Machine-learning estimates, not calculations

1. θ-Al2O3 in C2/m, Mg on Al's site next to Mg on Al's site: ML-estimated HSE06 (remark: shallow levels aren't counted) transition level above valence band (+1/0) 0.22 eV